Machine-learning estimates for known or invented materials (not simulated directly).

## SiC (100) [F-43m]/TiO2 (100) [P42/mnm]
ML-r2SCAN+rVV10 with HSE06 band edges results
valence offset (film less substrate): 1.34 eV

## Nd2O2Se (0001)/AlInP2 (100) [zincblende (110)]
ML-r2SCAN+rVV10 with HSE06 band edges results
remark: 4f levels left out
valence offset (film less substrate): -0.57 eV

## Si (111)/BaZnOS (011)
ML-r2SCAN+rVV10 with HSE06 band edges results
valence offset (film less substrate): 1.28 eV

## tetragonal BaTiO3 (110)/Fe2O3 (10-11)
ML-r2SCAN+rVV10 with HSE06 band edges results
valence offset (film less substrate): -0.61 eV

## KI (100)/Na3AgO2 (110)
ML-r2SCAN+rVV10 with HSE06 band edges results
valence offset (film less substrate): -2.41 eV

## ZnSe (100)/cubic ZrO2 (110)
ML-r2SCAN+rVV10 with HSE06 band edges results
valence offset (film less substrate): 2.37 eV

## K2O (111)/RbErS2 (10-11)
ML-r2SCAN+rVV10 with HSE06 band edges results
remark: 4f levels left out
valence offset (film less substrate): 2.00 eV

## monoclinic Ga2O3 (100)/orthorhombic BaTiO3 (100)
ML-r2SCAN+rVV10 with HSE06 band edges results
valence offset (film less substrate): -0.28 eV

## TlSbTe2 (10-14)/LaRhO3 (001)
ML-r2SCAN+rVV10 with HSE06 band edges results
valence offset (film less substrate): 1.01 eV

## K2PtCl4 (201)/ScAlO3 (100)
ML-r2SCAN+rVV10 with HSE06 band edges results
valence offset (film less substrate): 0.91 eV

## GeAsSe (001)/rhombohedral Al2O3 (01-12)
ML-r2SCAN+rVV10 with HSE06 band edges results
valence offset (film less substrate): 1.62 eV

## I4/mcm RbN3(100) on Pnma TaVO5(010)
ML-r2SCAN+rVV10 with HSE06 band edges results
valence offset (film less substrate): 1.63 eV